We used a machine-learned model to estimate what the named method would give for every value below; these are not calculations or measurements. Some random noise has been added.

The estimated hybrid DFT (HSE06) number for the Eb (neutral defects, isolated defects minus complex) of F on S's site next to interstitial W in 2H-MoS2 (P63/mmc) is 1.5 eV.
Using estimated hybrid DFT (HSE06), we find that the binding energy (energy released when two neutral defects form a neutral pair) for one chlorine atom in place of a host Se atom paired with one gold atom in place of a host Mo atom at nearest-neighbour distance in MoSe<sub>2</sub> monolayer is 2.6 eV.
With exchange and correlation described by estimated DFT (r2SCAN), the segregation energy (dopant energy at the best interface site minus that inside the semiconductor) for LaGe on Ge(001) with the Sb_Ge substitutional defect at the interface (remark: an idealized interface) is about -1.49 eV.
In this work, the binding energy E_b (neutral defects, energy released on pairing) for the (Nb_i–Ca_Si) defect complex in Si at the estimated hybrid DFT (HSE06) level is 2.31 eV.
For the complex formed when interstitial sodium joins the vacancy-centred GaV cluster in diamond cubic Si (Fd-3m), the interstitial binding energy (relative to the existing neutral cluster and a distant neutral interstitial, positive if bound) at the estimated hybrid DFT (HSE06) level of theory is 2.1 eV.
Property: interfacial segregation energy; system: an interstitial lithium atom at the Si(110) face beneath a layer of V<sub>3</sub>Si (A15) (remark: an idealized interface); estimated DFT (r2SCAN) value: about -0.75 eV.
Note on a film of W(110) on V-terminated V<sub>3</sub>Si(001) (A15 type) with hydrogen at 3/4 monolayer coverage at the interface (remark: this method has passed no lab check, and failed one on pairs that react): work of separation (relaxed separated slabs minus the joined interface, per unit area, with the impurity on its preferred side) with estimated r²SCAN+rVV10 is 3.4 J/m^2.
As for Cr(110)/TaN(10-10) (tungsten carbide structure) with 10.5 sulfur atoms per square nanometre between film and substrate (remark: this method has passed no lab check, and failed one on pairs that react), the relaxed work of separation with estimated r²SCAN+rVV10 comes out at 0.3 J/m^2.
Note that the estimated hybrid DFT (HSE06) sequential binding energy (energy with which the preformed neutral cluster holds one further neutral interstitial) for tungsten at an interstitial site trapped by a vacancy decorated with two Te on adjacent substitutional sites in diamond-cubic Ge (Fd-3m) is about 2.2 eV.
[estimated hybrid DFT (HSE06)] The binding energy Eb for neutral defects (positive if bound) for a Pt-on-Al substitution adjacent to a missing Al atom in rhombohedral AlLaO3 (R-3c, #167) is 1.3 eV.
We consider the nearest-neighbour configuration of magnesium occupying one Te site and a vacancy left by a missing Mo atom in MoTe<sub>2</sub> monolayer, for which the estimated hybrid DFT (HSE06) neutral binding energy (referenced to the two isolated neutral defects, positive if pairing is favoured) is 2.45 eV.
Going by estimated r²SCAN+rVV10, the work of separation after relaxation for the interface between Cr(110) and LiTaO<sub>3</sub>(10-10) (lithium niobate type) containing fluorine at a coverage of 0.29 ML (remark: this method failed a lab check: a work of adhesion's change between two substrates) should be about 1.2 J/m^2.
Going by estimated r²SCAN+rVV10, the relaxed work of separation for the Co(0001)/Ta<sub>3</sub>N<sub>5</sub>(011) (pseudobrookite type) interface after the addition of 10.7 atoms of hydrogen per square nanometre (remark: this method failed its lab check) should be 1.3 J/m^2.
The estimated hybrid DFT (HSE06) value of the Eb for neutral pair from neutral constituents (energy cost of separating the pair) for the complex formed by P at the O position and the Ru interstitial in orthorhombic N2 O1 Si2 (Cmc2₁, orthorhombic) is about 4.50 eV.
For gallium substituting for Te next to a single vanadium adatom in MoTe<sub>2</sub> monolayer, estimated hybrid DFT (HSE06) gives the pairing energy (isolated neutral defects minus neutral pair, positive if bound) as about 1.1 eV.
When a single bismuth atom replacing Si at the boundary between Si(110) and a film of YGe (CrB type) (remark: an idealized interface) is treated with estimated DFT (r2SCAN), the bulk-to-interface segregation energy is -1.67 eV.
The short answer is that the estimated hybrid DFT (HSE06) binding energy (positive if they attract) (between neutral defects) for Sn on Si's site next to interstitial Pd in zinc-blende SiGe (F-43m, an ordered alloy) is 0.2 eV.
